Estimated by a model fitted to DFT

Compound; Space group; Case; Method; Result
4H-silicon carbide; P6_3mc; substitutional P impurity at the Si site paired with a substitutional Pt impurity at the C site; estimated HSE06; binding energy E_b (positive = bound) for (P_{Si}–Pt_{C})[-1] from P_{Si}[+1] + Pt_{C}[-2] 1.84 eV
ordered Hf0.5Zr0.5O2; Pc; substitutional S impurity at the O site paired with a substitutional Y impurity at the Zr site, ordered alloy structure; ML-HSE06; binding energy E_b (positive = bound) for (S_{O}–Y_{Zr})[+3] from S_{O}[+4] + Y_{Zr}[-1] 0.84 eV
hafnium oxide (HfO2); Pca2_1; substitutional P impurity at the Hf site paired with a K interstitial; estimated HSE06; binding energy E_b (positive = bound) for (P_{Hf}–K_{i})[0] from P_{Hf}[-1] + K_{i}[+1] 0.94 eV
magnesium oxide (MgO); Fm-3m; substitutional As impurity at the Mg site paired with a Cl interstitial; estimated HSE06; binding energy E_b (positive = bound) for (As_{Mg}–Cl_{i})[-2] from As_{Mg}[-1] + Cl_{i}[-1] 0.74 eV